{"formula": "Pt3Sc2Ge4 (platinum scandium germanide)", "sg": "No. 12", "xc": "ML-r²SCAN", "reflectivity at 633 nm [%]": 53.1}